Surrogate-model predictions

* monoclinic HfO2, Li on Hf's site next to Ta on Hf's site: surrogate HSE06 binding energy when E_F lies at mid-gap 0.94 eV
* 3C-SiC [F-43m], vacancy of Si next to interstitial F: surrogate HSE06 (remark: shallow levels aren't counted) E(0/-1) − E_VBM 1.74 eV
* wurtzite GaN, Cu on Ga's site next to In on Ga's site: estimated HSE06 (remark: shallow levels aren't counted) transition level for 0/-1 relative to the VBM 0.71 eV
* monoclinic ZrO2, nearest-neighbour configuration of substitutional In on the Zr site and the Ta_Zr substitutional defect: ML-HSE06 (remark: shallow levels aren't counted) depth of the +2/+1 level below the CBM 4.93 eV
* β-Ga2O3, single Li atom replacing Ga and an extra Cu atom between lattice sites on neighbouring sites: ML-predicted HSE06 (remark: shallow levels aren't counted) location of ε(+1/0) above the valence band edge 1.13 eV
* Si3N4 [P63/m], manganese migration by the interstitial mechanism, β-phase, charge +1: surrogate r2SCAN migration barrier 0.19 eV
* Al2O3 [C2/m], Re on Al moving with a neighbouring V_Al in charge state -4, θ-phase: ML-predicted r2SCAN activation energy for migration 2.66 eV
* cubic BAs, Mg_B-Ta_B complex: ML-predicted HSE06 complex binding energy, Mg_B(-1) + Ta_B(+2) → Mg_B–Ta_B(+1) 0.86 eV
* 2H-AlN, Ag_Al substitution paired with W on the Al site: surrogate HSE06 binding energy (positive if they attract) (Ag_Al(-2) + W_Al(0) → Ag_Al–W_Al(-2)) 0.32 eV
* alpha-quartz SiO2, defect pair of P at the Si position and vanadium at an interstitial site: estimated HSE06 (remark: shallow levels aren't counted) transition level above valence band (+2/+1) 3.28 eV